compound & space group & case & functional & work function [eV] \\
\hline
AlTiN2 & R3m & (01-15) surface & ML-DFT-PBEsol & 3.3 \\
ordered Ta$_{0.5}$Nb$_{2.5}$Ni$_{2}$ & C2/m & (11$\bar{1}$) slab & ML-DFT-r2SCAN & 4.0 \\
Sc$_{2}$TiNbGaRh$_{3}$ & Pmma & (102) slab & ML-DFT-r2SCAN & 3.7 \\
Sc$_{6}$Zr$_{2}$O & C2/m & (100) slab & ML-DFT-r2SCAN & 3.4 \\
Pa$_{5}$CSb$_{3}$ & P6$_{3}$/mcm & (0001) slab & ML-DFT-r2SCAN & 3.2 \\
ZrAl & Cmcm & (150) slab & ML-DFT-r2SCAN & 4.1 \\
NaHf$_{4}$N$_{5}$ & Immm & (015) slab & ML-DFT-r2SCAN & 2.0 \\
Sn$_{3}$O & P6/mmm & (11$\bar{2}$2) slab & ML-DFT-PBEsol & 4.2 \\